Surrogate-model predictions for known or invented materials (not simulated directly):

[ML-r2SCAN+rVV10 with HSE06 band edges] CdCN2(01-12)/SrMoO4(001) junction: valence offset (film less substrate) = 2.6 eV
[ML-r2SCAN+rVV10 with HSE06 band edges] Pb2ZrTiO6(100) [perovskite (110)]/Sc2Se3(001) junction: valence offset (film less substrate) = -1.5 eV
[ML-r2SCAN+rVV10 with HSE06 band edges] Fm-3m NaBr(100) on P42/mnm ZnF2(100): valence offset (film less substrate) = 2.5 eV
[ML-r2SCAN+rVV10 with HSE06 band edges] t-ZrO2(101)/SrTa4O11(10-12) junction: valence offset (film less substrate) = -0.3 eV
[ML-r2SCAN+rVV10 with HSE06 band edges] Pnma GeS(100) on P-3m1 La2O2S(0001): valence offset (film less substrate) = 1.6 eV
[ML-r2SCAN+rVV10 with HSE06 band edges] Sr3As4(110)/TlAsS2(001) junction: valence offset (film less substrate) = 0.8 eV
[ML-r2SCAN+rVV10 with HSE06 band edges] B6O(01-12)/LaFeO3(100) junction: valence offset (film less substrate) = 1.6 eV
[ML-r2SCAN+rVV10 with HSE06 band edges] BaZrO3(110)/tetragonal BaTiO3(100) junction, lattice match 4: valence offset (film less substrate) = -0.3 eV
[ML-r2SCAN+rVV10 with HSE06 band edges] Ba4Ta2O9(0001)/MgO(100) junction: valence offset (film less substrate) = 1.7 eV
[ML-r2SCAN+rVV10 with HSE06 band edges] Ag2SiS3(10-1)/BaNiO3(10-10) junction: valence offset (film less substrate) = 1.0 eV
[ML-r2SCAN+rVV10 with HSE06 band edges] GeSb2Te4(0001)/CuBS2(101) junction: valence offset (film less substrate) = 0.6 eV
[ML-r2SCAN+rVV10 with HSE06 band edges] SrBiO3(011)/Ca3AsN(110) junction: valence offset (film less substrate) = -1.0 eV
[ML-r2SCAN+rVV10 with HSE06 band edges] hexagonal GaN(11-20)/Ca3WO6(001) junction: valence offset (film less substrate) = 1.9 eV
[ML-r2SCAN+rVV10 with HSE06 band edges] BaAgSb(0001)/AlGaN2(100) [wurtzite (11-20)] junction: valence offset (film less substrate) = 3.5 eV
[ML-r2SCAN+rVV10 with HSE06 band edges] Li2O(111)/Si3Ge(112) [diamond structure (110)] junction: valence offset (film less substrate) = -1.7 eV
[ML-r2SCAN+rVV10 with HSE06 band edges] BaAgSb(0001)/NaCl(100) junction: valence offset (film less substrate) = 6.0 eV
[ML-r2SCAN+rVV10 with HSE06 band edges] InGaO3(11-20)/RbTbSe2(11-20) junction (remark: 4f levels left out): valence offset (film less substrate) = -2.2 eV
[ML-r2SCAN+rVV10 with HSE06 band edges] RbCl(100)/NiBr2(0001) junction: valence offset (film less substrate) = 0.2 eV
[ML-r2SCAN+rVV10 with HSE06 band edges] RbLaO2(10-14)/GaAs(111)A junction, lattice match 2: valence offset (film less substrate) = -2.8 eV
[ML-r2SCAN+rVV10 with HSE06 band edges] V2Se9(110)/ZnP2(001) junction: valence offset (film less substrate) = -0.1 eV
[ML-r2SCAN+rVV10 with HSE06 band edges] F-43m GaN(110) on R-3c GaF3(01-12), fit 2: valence offset (film less substrate) = 4.0 eV
[ML-r2SCAN+rVV10 with HSE06 band edges] As2O5(110)/BeSe(110) junction: valence offset (film less substrate) = -2.6 eV
[ML-r2SCAN+rVV10 with HSE06 band edges] Fm-3m CaO(100) on P-62m CaP(10-10), fit 2: valence offset (film less substrate) = -3.1 eV
[ML-r2SCAN+rVV10 with HSE06 band edges] hexagonal MoS2(0001)/RbYS2(0001) junction: valence offset (film less substrate) = -0.8 eV
[ML-r2SCAN+rVV10 with HSE06 band edges] NaBiO3(0001)/SnSe2(0001) junction: valence offset (film less substrate) = -0.8 eV
[ML-r2SCAN+rVV10 with HSE06 band edges] KNbO3(010)/Ge(110) junction: valence offset (film less substrate) = -3.7 eV
[ML-r2SCAN+rVV10 with HSE06 band edges] PbS(100)/Cu2MgSiSe4(110) junction: valence offset (film less substrate) = 0.4 eV
[ML-r2SCAN+rVV10 with HSE06 band edges] BaBiO3(10-1)/CsF(100) junction: valence offset (film less substrate) = 4.0 eV
[ML-r2SCAN+rVV10 with HSE06 band edges] Cu2SiSe3(010)/CsCl(110) junction: valence offset (film less substrate) = 2.6 eV
[ML-r2SCAN+rVV10 with HSE06 band edges] trigonal La2O3(0001)/BaMg2P2(0001) junction: valence offset (film less substrate) = -2.5 eV
[ML-r2SCAN+rVV10 with HSE06 band edges] Ge2As2Te5(0001)/rhombohedral MoS2(0001) junction: valence offset (film less substrate) = 0.8 eV
[ML-r2SCAN+rVV10 with HSE06 band edges] PrScO3(001)/Rb2ZnCl4(001) junction (remark: 4f levels left out): valence offset (film less substrate) = 1.9 eV